Estimates for ideal, clean interfaces

{"compound": "cubic ScRh3(100)/hexagonal V2AlC(10-10)", "method": "estimated r2SCAN+rVV10", "W_sep [J m⁻²]": 3.75}
{"compound": "Fddd TiSi2(111) on P-6m2 ZrTe(11-20)", "method": "estimated r2SCAN+rVV10", "W_sep [J m⁻²]": 1.7}
{"compound": "Pm-3m YbIn(100) on Fd-3m LaRu2(100)", "method": "estimated r2SCAN+rVV10", "W_sep [J m⁻²]": 3.05}
{"compound": "Re(0001) on top of CeO2(110)", "method": "estimated r2SCAN+rVV10", "remark": "this method failed a lab check: a work of adhesion's change between two substrates", "W_sep [J m⁻²]": 1.82}
{"compound": "hexagonal Os(0001)/hexagonal Tm(0001)", "method": "estimated r2SCAN+rVV10", "W_sep [J m⁻²]": 4.39}
{"compound": "P4132 Mo3Al2C(100) on Pna21 BeSiN2(010)", "method": "estimated r2SCAN+rVV10", "remark": "this method failed a lab check: work of separation", "W_sep [J m⁻²]": 2.82}
{"compound": "P212121 BeO2H2(001) on C2/m SrBi2O4(100)", "method": "estimated r2SCAN+rVV10", "W_sep [J m⁻²]": 0.28}
{"compound": "P63/mmc Zr(10-10) on Pm-3n V3Ge(100)", "method": "estimated r2SCAN+rVV10", "W_sep [J m⁻²]": 4}
{"compound": "hexagonal BaAgP(11-20)/rhombohedral RbLaS2(0001)", "method": "estimated r2SCAN+rVV10", "W_sep [J m⁻²]": 0.51}
{"compound": "tetragonal In(001)/monoclinic TaS3(10-2)", "method": "estimated r2SCAN+rVV10", "W_sep [J m⁻²]": 0.42}
{"compound": "tetragonal Cs2HgO2(110)/tetragonal HgI2(001)", "method": "estimated r2SCAN+rVV10", "W_sep [J m⁻²]": 0.25}
{"compound": "Fm-3m Ni(100) on P4132 Mo3Al2C(100)", "method": "estimated r2SCAN+rVV10", "W_sep [J m⁻²]": 4.7}
{"compound": "rhombohedral Bi(0001)/tetragonal Nd2O2Te(103)", "method": "estimated r2SCAN+rVV10", "remark": "this method failed a lab check: work of separation", "W_sep [J m⁻²]": 0.4}
{"compound": "cubic LuRh2(110)/cubic CoSi2(110)", "method": "estimated r2SCAN+rVV10", "W_sep [J m⁻²]": 4.19}
{"compound": "orthorhombic Cu2SnTe3(101)/cubic TiRu(111)", "method": "estimated r2SCAN+rVV10", "W_sep [J m⁻²]": 3.05}
{"compound": "cubic Fe(100)/orthorhombic ZrPtGe(101)", "method": "estimated r2SCAN+rVV10", "W_sep [J m⁻²]": 3.81}
{"compound": "cubic Na(100)/tetragonal LaOF(101)", "method": "estimated r2SCAN+rVV10", "remark": "this method failed a lab check: work of separation", "W_sep [J m⁻²]": 0.39}
{"compound": "hexagonal Hf5Ge3(0001)/tetragonal TaNi2(110)", "method": "estimated r2SCAN+rVV10", "W_sep [J m⁻²]": 4.08}
{"compound": "cubic Nb(110)/orthorhombic HfTe5(010)", "method": "estimated r2SCAN+rVV10", "W_sep [J m⁻²]": 1.7}
{"compound": "orthorhombic AlTaO4(010)/orthorhombic PtO2(010)", "method": "estimated r2SCAN+rVV10", "W_sep [J m⁻²]": 1.15}
{"compound": "rhombohedral RbSmSe2(10-14)/trigonal Cs2PtC2(10-10)", "method": "estimated r2SCAN+rVV10", "W_sep [J m⁻²]": 0.27}
{"compound": "Pnma TiB(001) on Cmc21 WP2(021)", "method": "estimated r2SCAN+rVV10", "W_sep [J m⁻²]": 3.59}
{"compound": "cubic ZnSe(100)/cubic Cu3NbS4(100)", "method": "estimated r2SCAN+rVV10", "W_sep [J m⁻²]": 1.01}
{"compound": "cubic MgPd(110)/hexagonal LaGa2(0001)", "method": "estimated r2SCAN+rVV10", "W_sep [J m⁻²]": 2.33}